Crystal; Space group; System; Method; Result
(110) KBa2AlO4 surface; P2_13, No. 198; from the bulk band edges; ML-r2SCAN; CBM depth below vacuum -0.46 eV
sodium yttrium bromide; P2_1/c, No. 14; -; ML-r2SCAN+rVV10; ⟨ω_ph⟩ 107 cm^-1